Approximate values from a learned model (not calculations):

| Compound | Symmetry | Method | Shear modulus [GPa] |
|---|---|---|---|
| Ca5AlAu4 | P-6m2 | ML-DFT (r2SCAN) | 17.0 |
| RbSmSe2 | R-3m | ML-r2SCAN+rVV10 | 24.6 |
| Gd2TeS2 | P-3m1 | ML-DFT (r2SCAN) | 26.2 |
| Sr14Ca3P12 | R3 | ML-r2SCAN+rVV10 | 24.3 |